## P-4m2 CdZnTe2(100) [zincblende (110)] on P4/nmm LaSF(101), fit 4
ML-r2SCAN+rVV10 with HSE06 band edges results
valence band offset of CdZnTe2 with respect to LaSF: 1.64 eV

## Pnma SrCaSi(001) on Ama2 Sr2SnS4(100), fit 2
ML-r2SCAN+rVV10 with HSE06 band edges results
valence band offset of SrCaSi with respect to Sr2SnS4: 2.77 eV

## hexagonal CdSe(10-10) grown on cubic SrS(100)
ML-r2SCAN+rVV10 with HSE06 band edges results
valence band offset of CdSe with respect to SrS: 0.55 eV

## tetragonal Ba3In2O6(001) grown on tetragonal MgSiAs2(110)
ML-r2SCAN+rVV10 with HSE06 band edges results
valence band offset of Ba3In2O6 with respect to MgSiAs2: -1.54 eV

## P63/mmc InSe(0001) on P21/m Zn3Mo2O9(10-2)
ML-r2SCAN+rVV10 with HSE06 band edges results
valence band offset of InSe with respect to Zn3Mo2O9: 1.46 eV

## tetragonal Ga2Te5(101) grown on tetragonal InGaAs2(001) [zincblende (100)]
ML-r2SCAN+rVV10 with HSE06 band edges results
valence band offset of Ga2Te5 with respect to InGaAs2: -0.54 eV

## cubic ErAuSn(110) grown on hexagonal Si3N4(10-10)
ML-r2SCAN+rVV10 with HSE06 band edges results
remark: 4f levels left out
valence band offset of ErAuSn with respect to Si3N4: 2.47 eV

## orthorhombic Cu2ZnSiS4(110) grown on hexagonal BN(0001)
ML-r2SCAN+rVV10 with HSE06 band edges results
valence band offset of Cu2ZnSiS4 with respect to BN: 1.32 eV

## tetragonal Zn3P2(001) grown on rhombohedral Al2O3(0001)
ML-r2SCAN+rVV10 with HSE06 band edges results
valence band offset of Zn3P2 with respect to Al2O3: 3.81 eV

## Fm-3m PbF2(110) on P21/m Zn3Mo2O9(001)
ML-r2SCAN+rVV10 with HSE06 band edges results
valence band offset of PbF2 with respect to Zn3Mo2O9: -0.40 eV

## cubic LiZnP(110) grown on tetragonal SnO(001)
ML-r2SCAN+rVV10 with HSE06 band edges results
valence band offset of LiZnP with respect to SnO: 0.03 eV

## Cmcm Sr3Sn2O7(100) on Fm-3m PbSe(100), fit 2
ML-r2SCAN+rVV10 with HSE06 band edges results
valence band offset of Sr3Sn2O7 with respect to PbSe: -2.64 eV

## monoclinic LiTa3O8(010) grown on rhombohedral Bi2Se3(0001)
ML-r2SCAN+rVV10 with HSE06 band edges results
valence band offset of LiTa3O8 with respect to Bi2Se3: -2.73 eV

## orthorhombic GeSe(001) grown on orthorhombic PbZrO3(011)
ML-r2SCAN+rVV10 with HSE06 band edges results
valence band offset of GeSe with respect to PbZrO3: 2.15 eV

## tetragonal ZnIn2Se4(001) grown on orthorhombic V2MoO8(100)
ML-r2SCAN+rVV10 with HSE06 band edges results
valence band offset of ZnIn2Se4 with respect to V2MoO8: 1.51 eV

## cubic CsPbF3(110) grown on trigonal SiO2(10-11), coincidence cell 2
ML-r2SCAN+rVV10 with HSE06 band edges results
valence band offset of CsPbF3 with respect to SiO2: 3.92 eV

## Cmcm KCuO2(110) on P63/mmc MoSe2(0001), fit 2
ML-r2SCAN+rVV10 with HSE06 band edges results
valence band offset of KCuO2 with respect to MoSe2: -0.45 eV

## R-3m RbHoO2(0001) on C2/c Nb2O5(100)
ML-r2SCAN+rVV10 with HSE06 band edges results
remark: 4f levels left out
valence band offset of RbHoO2 with respect to Nb2O5: 3.14 eV

## cubic Si(110) grown on rhombohedral Bi2GeTe4(0001)
ML-r2SCAN+rVV10 with HSE06 band edges results
valence band offset of Si with respect to Bi2GeTe4: 0.04 eV

## rhombohedral Bi2Se3(0001) grown on cubic InP(111)A, coincidence cell 3
ML-r2SCAN+rVV10 with HSE06 band edges results
valence band offset of Bi2Se3 with respect to InP: -0.74 eV

## orthorhombic Ba2ZnSb2(010) grown on hexagonal MgTe(10-10)
ML-r2SCAN+rVV10 with HSE06 band edges results
valence band offset of Ba2ZnSb2 with respect to MgTe: 1.56 eV

## Pnma SrGd2O4(001) on F-43m GaP(110)
ML-r2SCAN+rVV10 with HSE06 band edges results
remark: 4f levels left out
valence band offset of SrGd2O4 with respect to GaP: -2.16 eV

## hexagonal BN(0001) grown on tetragonal CuGaSe2(110), coincidence cell 2
ML-r2SCAN+rVV10 with HSE06 band edges results
valence band offset of BN with respect to CuGaSe2: -1.23 eV

## orthorhombic MgTi2O5(001) grown on monoclinic La2Si2O7(001)
ML-r2SCAN+rVV10 with HSE06 band edges results
valence band offset of MgTi2O5 with respect to La2Si2O7: 0.23 eV

## Fm-3m SrO(100) on P-1 Bi4O7(010)
ML-r2SCAN+rVV10 with HSE06 band edges results
valence band offset of SrO with respect to Bi4O7: -0.03 eV

## trigonal BaSb2O6(10-11) grown on cubic BaSnO3(100), coincidence cell 3
ML-r2SCAN+rVV10 with HSE06 band edges results
valence band offset of BaSb2O6 with respect to BaSnO3: -0.95 eV

## cubic KF(100) grown on tetragonal LaCuOS(001)
ML-r2SCAN+rVV10 with HSE06 band edges results
valence band offset of KF with respect to LaCuOS: -4.58 eV

## cubic Si(100) grown on tetragonal AgInTe2(001)
ML-r2SCAN+rVV10 with HSE06 band edges results
valence band offset of Si with respect to AgInTe2: -0.14 eV

## monoclinic As2Se3(010) grown on cubic Cs2ZrCl6(111)
ML-r2SCAN+rVV10 with HSE06 band edges results
valence band offset of As2Se3 with respect to Cs2ZrCl6: 2.31 eV

## orthorhombic KNbO3(010) grown on orthorhombic InBr(010)
ML-r2SCAN+rVV10 with HSE06 band edges results
valence band offset of KNbO3 with respect to InBr: -3.22 eV

## rhombohedral Sb2TeSe2(0001) grown on orthorhombic BaSiO3(001)
ML-r2SCAN+rVV10 with HSE06 band edges results
valence band offset of Sb2TeSe2 with respect to BaSiO3: 1.78 eV

## Pnma Ca2Ge(100) on Pnma Cs2S(101)
ML-r2SCAN+rVV10 with HSE06 band edges results
valence band offset of Ca2Ge with respect to Cs2S: 2.53 eV